Machine-learning estimates, not calculations

{"compound": "Ti3O(10-11)/Fe2B(001)", "method": "ML-estimated r2SCAN+rVV10", "ideal work of separation (W_sep) [J/m^2]": 4.58}
{"compound": "Bi2Ir2O7(100)/FeSi(110)", "method": "ML-estimated r2SCAN+rVV10", "remark": "this method failed a lab check: work of separation", "ideal work of separation (W_sep) [J/m^2]": 2.41}
{"compound": "Ta(110) on a Sr-terminated SrMoO3(001) (cubic perovskite structure) substrate", "method": "ML-estimated r2SCAN+rVV10", "remark": "this method has passed no lab check, and failed one on pairs that react", "separation work [J/m^2]": 1.74}
{"compound": "Cs2P3(001)/AlF3(01-12)", "method": "ML-estimated r2SCAN+rVV10", "ideal work of separation (W_sep) [J/m^2]": 0.32}
{"compound": "SnO2(101)/AgScO2(0001)", "method": "ML-estimated r2SCAN+rVV10", "ideal work of separation (W_sep) [J/m^2]": 1.15}
{"compound": "YB2(10-11)/SrO(100)", "method": "ML-estimated r2SCAN+rVV10", "remark": "this method failed a lab check: work of separation", "ideal work of separation (W_sep) [J/m^2]": 0.83}
{"compound": "Pm-3m NdB6(111) on I41/amd TbPO4(110)", "method": "ML-estimated r2SCAN+rVV10", "remark": "this method failed a lab check: work of separation", "ideal work of separation (W_sep) [J/m^2]": 1.25}
{"compound": "P4/mmm TiAlN2(001) [rock salt (100)] on P6/mmm YCo5(10-10)", "method": "ML-estimated r2SCAN+rVV10", "ideal work of separation (W_sep) [J/m^2]": 3.38}
{"compound": "Cu(001) on a BiOCl(001) (matlockite structure) substrate", "method": "ML-estimated r2SCAN+rVV10", "remark": "this method failed a lab check: a work of adhesion's change between two substrates", "separation work [J/m^2]": 0.56}
{"compound": "Al(110)/Pd7Se2(001)", "method": "ML-estimated r2SCAN+rVV10", "ideal work of separation (W_sep) [J/m^2]": 3.9}
{"compound": "P-3m1 PtTe2(0001) on Pnnm RuAs2(010)", "method": "ML-estimated r2SCAN+rVV10", "remark": "this method failed a lab check: work of separation", "ideal work of separation (W_sep) [J/m^2]": 0.63}
{"compound": "PtS2(0001)/CaSO4(100)", "method": "ML-estimated r2SCAN+rVV10", "ideal work of separation (W_sep) [J/m^2]": 0.27}
{"compound": "Cr3C2(001)/TiAl(110)", "method": "ML-estimated r2SCAN+rVV10", "ideal work of separation (W_sep) [J/m^2]": 4.55}
{"compound": "InAs(110)/KTbS2(10-14)", "method": "ML-estimated r2SCAN+rVV10", "ideal work of separation (W_sep) [J/m^2]": 0.44}
{"compound": "NbO(100)/Cu(110)", "method": "ML-estimated r2SCAN+rVV10", "ideal work of separation (W_sep) [J/m^2]": 3.1}
{"compound": "V2GaC(0001)/NiB(010)", "method": "ML-estimated r2SCAN+rVV10", "ideal work of separation (W_sep) [J/m^2]": 4.67}
{"compound": "ZnCl2(100)/Cu2CdGeS4(010)", "method": "ML-estimated r2SCAN+rVV10", "ideal work of separation (W_sep) [J/m^2]": 0.66}
{"compound": "MoGe2(001)/VTc(110)", "method": "ML-estimated r2SCAN+rVV10", "ideal work of separation (W_sep) [J/m^2]": 4.12}
{"compound": "ScAlN2(010) [wurtzite (10-10)]/BeS(100)", "method": "ML-estimated r2SCAN+rVV10", "ideal work of separation (W_sep) [J/m^2]": 2.68}
{"compound": "Ir(110)/K3Bi(0001)", "method": "ML-estimated r2SCAN+rVV10", "remark": "this method failed a lab check: work of separation", "ideal work of separation (W_sep) [J/m^2]": 1.5}
{"compound": "Pnma SrZrO3(101) on Fm-3m SrS(100)", "method": "ML-estimated r2SCAN+rVV10", "ideal work of separation (W_sep) [J/m^2]": 1.69}
{"compound": "P42/n Nb3Si(100) on Pm-3m Cu3Au(100)", "method": "ML-estimated r2SCAN+rVV10", "ideal work of separation (W_sep) [J/m^2]": 3.7}
{"compound": "Au(001) on N-ended Ti3AlN(001) (antiperovskite structure)", "method": "ML-estimated r2SCAN+rVV10", "remark": "this method has passed no lab check, and failed one on pairs that react", "separation work [J/m^2]": 2.7}
{"compound": "Al(001) on RuO2(110) (rutile structure)", "method": "ML-estimated r2SCAN+rVV10", "remark": "this method has passed no lab check, and failed one on pairs that react", "separation work [J/m^2]": 3.83}
{"compound": "Nd2O2S(0001)/HgF2(111)", "method": "ML-estimated r2SCAN+rVV10", "ideal work of separation (W_sep) [J/m^2]": 1.74}
{"compound": "Pa-3 MgTe2(100) on R-3m BaTiF6(10-10)", "method": "ML-estimated r2SCAN+rVV10", "ideal work of separation (W_sep) [J/m^2]": 0.43}
{"compound": "ThNi2(0001)/Au(110)", "method": "ML-estimated r2SCAN+rVV10", "ideal work of separation (W_sep) [J/m^2]": 3.32}
{"compound": "Pd(001) on an YAlO3(100) (orthorhombic perovskite structure) substrate", "method": "ML-estimated r2SCAN+rVV10", "remark": "this method failed a lab check: a work of adhesion's change between two substrates", "separation work [J/m^2]": 1.46}
{"compound": "Th(110)/Pt2Te3(0001)", "method": "ML-estimated r2SCAN+rVV10", "ideal work of separation (W_sep) [J/m^2]": 1.81}
{"compound": "P21/m ZrSe3(001) on R-3m GeSb2Te4(0001)", "method": "ML-estimated r2SCAN+rVV10", "ideal work of separation (W_sep) [J/m^2]": 0.31}
{"compound": "NdZn(111)/KLaO2(10-14)", "method": "ML-estimated r2SCAN+rVV10", "remark": "this method failed a lab check: work of separation", "ideal work of separation (W_sep) [J/m^2]": 0.97}
{"compound": "LaH2(111)/W2C(101)", "method": "ML-estimated r2SCAN+rVV10", "ideal work of separation (W_sep) [J/m^2]": 2.81}